ZrV2O6 (Pnma, no. 62); ML-HSE06; estimated energy band gap: 2.39 eV
RbTlF4 (Pbcm, no. 57); ML-HSE06; estimated energy band gap: 4.57 eV
HfSc2NbSi3 (P-3, no. 147); ML-HSE06; estimated energy band gap: 0.00 eV
Sr3CaCl4F4 (P4mm, no. 99); ML-HSE06; estimated energy band gap: 7.17 eV